{"formula": "TiNiGe4", "sg": "C2/m", "xc": "ML-r2SCAN", "ε″ (interband, 1.25 eV)": 36}
{"formula": "NbRhCZn", "sg": "I-4m2", "xc": "ML-r2SCAN", "ε″ (interband, 1.25 eV)": 28}
{"formula": "La8OIn2", "sg": "Immm", "xc": "ML-r2SCAN", "ε″ (interband, 1.25 eV)": 36}
{"formula": "Pt2ZnSn", "sg": "Cm", "xc": "ML-r2SCAN", "ε″ (interband, 1.25 eV)": 22}
{"formula": "MnCo10Al9", "sg": "P21/m", "xc": "ML-r2SCAN", "ε″ (interband, 1.25 eV)": 23}
{"formula": "Y5NiBiBN4", "sg": "I4/mmm", "xc": "ML-r2SCAN", "ε″ (interband, 1.25 eV)": 10}
{"formula": "BaPdAuGaSn", "sg": "P4/nmm", "xc": "ML-r2SCAN", "ε″ (interband, 1.25 eV)": 29}
{"formula": "Co4Cu3Ir2O12", "sg": "P21/m", "xc": "ML-r2SCAN+U", "ε″ (interband, 1.25 eV)": 5.9}
{"formula": "Sr2Pt4GaIn3", "sg": "P-4m2", "xc": "ML-r2SCAN", "ε″ (interband, 1.25 eV)": 25}
{"formula": "Hf2RuP", "sg": "P21/m", "xc": "ML-r2SCAN", "ε″ (interband, 1.25 eV)": 25}
{"formula": "GaCu2", "sg": "Amm2", "xc": "ML-r2SCAN+rVV10", "ε″ (interband, 1.25 eV)": 20}
{"formula": "PtCuSiAu", "sg": "P4mm", "xc": "ML-r2SCAN", "ε″ (interband, 1.25 eV)": 28}
{"formula": "Nb2MnB2", "sg": "P4/mbm", "xc": "ML-r2SCAN", "ε″ (interband, 1.25 eV)": 33}
{"formula": "Ta2Hf3Ru3", "sg": "R3m", "xc": "ML-r2SCAN", "ε″ (interband, 1.25 eV)": 28}
{"formula": "Mg4Ni2Pd", "sg": "Pbcm", "xc": "ML-r2SCAN", "ε″ (interband, 1.25 eV)": 25}
{"formula": "LaPd2Zn5", "sg": "Immm", "xc": "ML-r2SCAN", "ε″ (interband, 1.25 eV)": 35}